Rough figures, taken from calculations and perturbed at random

* rhombohedral LaAlO3, mobile interstitial Fe carrying total charge 0: approximate r2SCAN (remark: At the highest saddle the closed shell isn't the lowest electronic state; If the spin changes on the way, to 2 unpaired electrons, the barrier in r2SCAN could be as low as 1.96 eV; If the spin changes on the way, to 2 unpaired electrons, the barrier in HSE06 could be as low as 1.80 eV) migration barrier (in all three dimensions) 2.36 eV
* Ga2O3 (C2/m), interstitial Mn atom, q = +2, β-phase, unpaired electrons: 5: approximate HSE06 migration barrier (along [0 1 0]) 0.62 eV
* wurtzite beryllium oxide, interstitial vanadium diffusion, +2 charge state, unpaired electrons: 3: approximate r²SCAN migration barrier (within the (0 0 1) plane) 1.12 eV
* Pt, diffusing N interstitials, fcc: approximate r2SCAN kinetic barrier to long-range diffusion (in all three dimensions) 2.16 eV
* zinc-blende ZnSe, N_Se–V_Se complex [-1]: approximate r2SCAN long-range migration barrier (in all three dimensions) 3.31 eV
* crystalline InGaZnO4, with Ga and Zn ordered in rows, Mn interstitial carrying total charge +2, unpaired electrons: 5: approximate r2SCAN (remark: In r2SCAN a form with the displaced host atom further from the guest, or the host further rearranged, lies up to 0.4 eV below the lowest compact form) migration barrier (along [0 1 0]) 0.63 eV
* MgO, Ga in interstitial configuration carrying total charge +3, rock-salt: approximate HSE06 hopping barrier for long-range diffusion (in all three dimensions) 0.48 eV
* hexagonal La2O3, +2 state of the Pd interstitial: approximate HSE06 migration energy (within the (0 0 1) plane) 1.93 eV
* cuprite Cu2O, Co atom at an interstitial site, q = 0, unpaired electrons: 3: approximate r2SCAN (remark: The search reached its limit of time before it had tried every likely hop, so a lower path is likelier than usual; Not every hop of the path was converged in the final supercell) energy barrier for diffusion (excluding formation) (in all three dimensions) 0.89 eV
* Co (P63/mmc), migration of interstitial H, hcp: approximate r2SCAN migration barrier (in all three dimensions) 0.92 eV
* C (Fd-3m), indium hopping via vacancies, diamond-cubic, on C's site, paired with a vacancy of C, charge +1: approximate HSE06 (remark: At the highest saddle the closed shell isn't the lowest electronic state) kinetic barrier to long-range diffusion (in all three dimensions) 11.08 eV
* bcc W, diffusing C interstitials: approximate r2SCAN migration barrier (in all three dimensions) 1.83 eV
* CaF2 (Fm-3m), vanadium migration by the interstitial mechanism, fluorite-type, charge +3, unpaired electrons: 2: approximate DFT-r2SCAN (remark: r2SCAN's barrier changed by -0.44 eV from the smaller supercell to the larger, so it may not be converged in the cell's size) migration barrier (in all three dimensions) 2.85 eV
* InGaAs2 (P-4m2), interstitial Ar carrying total charge 0, ordered zinc-blende: approximate r2SCAN (remark: In r2SCAN, at the highest saddle, a mostly filled level lies 0.19 eV above the host's conduction edge, so with that method's gap the defect may not hold this charge there) kinetic barrier to long-range diffusion (within the (0 0 1) plane) 0.87 eV
* Sc2O3 (Ia-3), Al migration by the interstitial mechanism, bixbyite, charge +3: approximate HSE06 activation energy for migration (in all three dimensions) 2.09 eV
* SiC (F-43m), vacancy-mediated Sb diffusion, 3C, on Si's site, paired with a vacancy of Si, charge +1, unpaired electrons: 2: approximate HSE06 long-range migration barrier (in all three dimensions) 6.12 eV